# Approximate values from a learned model for real and hypothetical materials (not calculations)

[ML-r2SCAN+rVV10] AgMnBr₄ (P2₁/c): mass per unit volume = 5.08 g cm⁻³
[ML-HSE06+D3] LaHO₂ (P6₃/mmc): mass per unit volume = 5.21 g cm⁻³
[ML-r2SCAN+rVV10] Rb8Ag4Sb3As (Pna21): mass per unit volume = 4.49 g cm⁻³
[ML-r²SCAN] La₅Zn₄V (C2/m): mass per unit volume = 6.36 g cm⁻³